Estimates from a network trained on simulations for known or invented materials (not calculations).

We ran ML-DFT-r2SCAN on Zr₂ThN₄ (space group Cmcm) and found that its electron band mass is 0.44 m_0.
When C₂₆F₂₆N₂S₄ (space group P1) is calculated with ML-r²SCAN+rVV10, the electron band mass is 5.2 m_0.
We ran ML-r²SCAN+rVV10 on PbTl₃Fr₃Br₈ (space group R-3m) and found that its electron band mass is 0.58 m_0.
We ran ML-r²SCAN+rVV10 on C₁₈H₁₄MnN₈S₄ (space group P-1) and found that its electron band mass is 5.5 m_0.
When In₄Cd₂Pa₆O₂₃ (space group P2/m) is calculated with ML-DFT-r2SCAN, the electron band mass is 2.54 m_0.
When PdZn₂La₂S₈ (space group Pnnn) is calculated with ML-r²SCAN+rVV10, the electron band mass is 1.36 m_0.
We ran ML-DFT-r2SCAN on ordered ZnTe₀.₁₂₅Se₀.₂₅S₀.₆₂₅ (space group P-4) and found that its electron band mass is 0.177 m_0.
When ordered RbThAgSe₂.₂₅S₀.₇₅ (space group Cmcm) is calculated with ML-r²SCAN+rVV10, the electron band mass is 1.08 m_0.
We ran ML-DFT-r2SCAN on PtZrO₄ (space group I4₁/a) and found that its electron band mass is 1.34 m_0.
We ran ML-DFT-r2SCAN on RhPtNaO₄ (space group Imma) and found that its electron band mass is 1.07 m_0.
We ran ML-r²SCAN+rVV10 on CdGeAs₂ (cadmium germanium diarsenide) (space group Pc) and found that its electron band mass is 0.051 m_0.
We ran ML-r²SCAN+rVV10 on FeOHF (space group R3m) and found that its electron band mass is 0.62 m_0.
We ran ML-DFT-r2SCAN on PtBiSbO₆ (space group P-31c) and found that its electron band mass is 0.92 m_0.
We ran ML-r²SCAN+rVV10 on AlLaBa₂Te₅ (space group Cmc2₁) and found that its electron band mass is 0.41 m_0.
When KGeO₂ (space group Cmcm) is calculated with ML-DFT-r2SCAN, the electron band mass is 1.06 m_0.
When CdScF5 (space group C2/c) is calculated with ML-r²SCAN+U, the electron band mass is 0.64 m_0.